Machine-learning estimates, not calculations

4H-SiC in P63mc, Bi on C's site next to N on Si's site | estimated DFT-HSE06 | complex binding energy for (Bi_C-N_Si) (q = 0) formed from Bi_C (q = +1) + N_Si (q = -1) (positive means attraction): 2.78 eV
antiferrodistortive SrTiO3, nearest-neighbor K_i–Cu_i pair | surrogate DFT-HSE06 | complex binding energy for (Cu_i-K_i) (q = +3) formed from Cu_i (q = +2) + K_i (q = +1) (positive means attraction): -0.09 eV
garnet Y3Al5O12, N interstitial migration, q = +1 | ML-predicted DFT-HSE06 | migration barrier: 1.34 eV
wurtzite ZnO, nearest-neighbor P_O–In_Zn pair | ML-DFT-HSE06 | complex binding energy for (In_Zn-P_O) (q = +1) formed from In_Zn (q = +1) + P_O (q = 0) (positive means attraction): 0.19 eV
baddeleyite-type HfO2, nearest-neighbor Cu_i–C_Hf pair | ML-DFT-HSE06 | complex binding energy for (C_Hf-Cu_i) (q = +4) formed from C_Hf (q = +1) + Cu_i (q = +3) (positive means attraction): 1.01 eV
rutile SnO2 in P42/mnm, Zr on Sn's site next to interstitial Na | surrogate DFT-HSE06 | complex binding energy for (Zr_Sn-Na_i) (q = +1) formed from Zr_Sn (q = 0) + Na_i (q = +1) (positive means attraction): 0.13 eV
2H-WS2 in P6_3/mmc, no. 194, nearest-neighbor O_i–Y_W pair | surrogate DFT-HSE06 | complex binding energy for (Y_W-O_i) (q = -1) formed from Y_W (q = -1) + O_i (q = 0) (positive means attraction): 0.65 eV
diamond cubic Si in Fd-3m, Cr on Si's site next to interstitial Li | estimated DFT-HSE06 | complex binding energy for (Cr_Si-Li_i) (q = +2) formed from Cr_Si (q = +1) + Li_i (q = +1) (positive means attraction): -0.12 eV